Estimates from a network trained on simulations (not simulated directly).

When Li vacancy in LiInS2 in I-42d (in the growth that favours it most) is calculated with ML-r²SCAN with HSE06 band edges (remark: further charges may be stable), the formation energy (E$_F$ = E$_g$/2) is 0.9 eV.

We ran ML-r²SCAN+rVV10 on Pm-3m CsPbCl3(110) on F-43m AlP(110) (remark: this method failed a lab check) and found that its interface separation energy is 0.6 J/m².